Estimates for ideal, clean interfaces

## Ni(111) on top of Ta3N5(110)
estimated r²SCAN+rVV10 results
remark: this method failed its lab check
work of separation: 2.25 J m-2

## Ag(001) on top of LaAlO3(10−10)
estimated r²SCAN+rVV10 results
remark: this method failed a lab check: a work of adhesion's change between two substrates
work of separation: 0.75 J m-2

## Pnma Nb2C(100)/Fm-3m Cu(111) stack
estimated r²SCAN+rVV10 results
work of separation: 3.17 J m-2

## P-3m1 MgCl2(0001)/Fm-3m CsF(100) stack
estimated r²SCAN+rVV10 results
work of separation: 0.18 J m-2

## P4/mmm TiAl(101)/I4/mmm Ba2SnO4(001) stack
estimated r²SCAN+rVV10 results
remark: this method failed a lab check: work of separation
work of separation: 1.2 J m-2

## P63/mmc Be(10-10)/I4/mcm Hf2Si(001) stack
estimated r²SCAN+rVV10 results
work of separation: 3.71 J m-2

## I4/m Nb5Se4(110)/Cmcm TaB(010) stack
estimated r²SCAN+rVV10 results
work of separation: 3.06 J m-2

## R-3 CaPdF6(01-12) on Pnma CaTiO3(001)
estimated r²SCAN+rVV10 results
work of separation: 1.02 J m-2

## Fm-3m Ni(110)/Pm-3m Cu3Au(111) stack
estimated r²SCAN+rVV10 results
work of separation: 3.28 J m-2

## P4/nmm BaHI(001)/P-6m2 GaSe(0001) stack
estimated r²SCAN+rVV10 results
work of separation: 0.16 J m-2

## Pm-3m FeNi3(100) on C2/m Nb2Se(001)
estimated r²SCAN+rVV10 results
work of separation: 2.55 J m-2

## Pmc21 InGaN2(110) [wurtzite (10-10)] on Fm-3m NaCl(100)
estimated r²SCAN+rVV10 results
work of separation: 0.57 J m-2

## P4/nmm CaHI(001)/Pm-3m KTaO3(100) stack
estimated r²SCAN+rVV10 results
work of separation: 0.2 J m-2

## P63/mmc Re(10-10)/Pm-3m NiAl(110) stack
estimated r²SCAN+rVV10 results
work of separation: 3.97 J m-2

## Pm-3m BaMoO3(110)/Ccce AuSn4(001) stack
estimated r²SCAN+rVV10 results
work of separation: 0.8 J m-2

## AgMg(110) on top of Nb2C(01−11)
estimated r²SCAN+rVV10 results
remark: this method has passed no lab check, and failed one on pairs that react
work of separation: 2.32 J m-2

## P63/mmc TaS2(0001) on P31c Ge3N4(10-10)
estimated r²SCAN+rVV10 results
remark: this method failed a lab check: work of separation
work of separation: 0.65 J m-2

## P6322 Ni3N(10-11)/P212121 BaGeO3(001) stack
estimated r²SCAN+rVV10 results
remark: this method failed a lab check: work of separation
work of separation: 1.36 J m-2

## R-3m B6O(0001)/Fm-3m Li2Te(111) stack
estimated r²SCAN+rVV10 results
work of separation: 0.73 J m-2

## Fm-3m Co2MnSn(111)/F-43m GaN(111)A stack
estimated r²SCAN+rVV10 results
remark: this method failed a lab check: work of separation
work of separation: 3.77 J m-2

## Fddd TiGe2(010)/Pnma SrCO3(100) stack
estimated r²SCAN+rVV10 results
remark: this method failed a lab check: work of separation
work of separation: 0.87 J m-2

## Fm-3m Ir(111)/Fm-3m KI(110) stack
estimated r²SCAN+rVV10 results
remark: this method failed a lab check: work of separation
work of separation: 0.75 J m-2

## Cu(111) on top of NbC(110)
estimated r²SCAN+rVV10 results
remark: this method has passed no lab check, and failed one on pairs that react
work of separation: 3.38 J m-2

## Pt3Sn(111) on top of rutile-type GeO2(100)
estimated r²SCAN+rVV10 results
remark: this method failed a lab check: a work of adhesion's change between two substrates
work of separation: 0.54 J m-2